Estimated by a model fitted to DFT

surrogate HSE06 gives Zn_i carrying total charge 0 in Al2O3 (corundum) an activation energy for migration of 1.5 eV.

surrogate HSE06 gives N atom at an interstitial site, q = -3 in HfO2 (polar orthorhombic) a rate-limiting migration barrier of 1.33 eV.

surrogate HSE06 predicts that interstitially diffusing Ta in charge state 0 in WSe2 [P63/mmc] (bulk 2H) has a hopping barrier for long-range diffusion of 1.72 eV.

estimated r2SCAN predicts that the -3 state of Fe on the Sc site paired with a Sc vacancy in bixbyite Sc2O3 has a migration barrier of 2.28 eV.

estimated r2SCAN gives the -2 state of C_Al + V_Al complex in AlAs (zinc-blende) a migration barrier of 3 eV.

ML-estimated r2SCAN predicts that Br migration by the vacancy mechanism in MgO [Fm-3m] (rock-salt, on O's site, paired with a vacancy of O, charge +1) has an energy barrier for diffusion (excluding formation) of 4.67 eV.

ML-estimated r2SCAN gives interstitial Fe in the +2 charge state in ZnO (wurtzite) a migration enthalpy of 0.84 eV.

estimated r2SCAN predicts that the -5 state of Ga on the Ge site paired with a Ge vacancy in rutile GeO2 has a hopping barrier for long-range diffusion of 2.55 eV.

ML-r2SCAN predicts that O on interstitial sites, q = -2 in GaP (zinc-blende) has a migration energy of 1.76 eV.

estimated r2SCAN gives the +2 state of diffusing Ru interstitials in ZrO2 [P21/c] (monoclinic) a migration energy of 3.6 eV.

ML-HSE06 gives the Ge interstitial in the 0 charge state in bulk 2H-WS2 an activation energy for migration of 0.89 eV.

estimated HSE06 predicts that the 0 state of the Mn interstitial in 3C-SiC has a migration enthalpy of 2.11 eV.

surrogate r2SCAN predicts that Sn migration by the interstitial mechanism in ZnTe [F-43m] (zinc-blende, charge +1) has a migration enthalpy of 0.91 eV.

estimated r2SCAN predicts that He migration by the interstitial mechanism in Rh [Fm-3m] (fcc) has an energy barrier for diffusion (excluding formation) of 0.29 eV.

ML-estimated r2SCAN gives migration of interstitial germanium in TiO2 [P42/mnm] (rutile, charge 0) a migration enthalpy of 0.89 eV.

estimated HSE06 gives I_Te with a neighbouring V_Te with charge +3 in CdTe [F-43m] (zinc-blende) a long-range migration barrier of 1.27 eV.